Machine-learning estimates, not calculations

According to ML-r2SCAN+rVV10, a film of cubic BaNbO3(100) on cubic LaTe(100) has a work of separation of 1.2 J m⁻².

At the ML-r2SCAN+rVV10 level, I4/mcm Hf2Si(211) on Fm-3m Th(111) shows a work of separation of 2.7 J m⁻².

According to ML-r2SCAN+rVV10, P63/mmc ZrNi3(0001) on P63/mmc Ru(0001) has a work of separation of 5.2 J m⁻².

According to ML-r2SCAN+rVV10, K(110) deposited on corundum-structured Ga2O3(0001) (remark: this method failed a lab check: a work of adhesion's change between two substrates) has a work of separation of 1.4 J m⁻².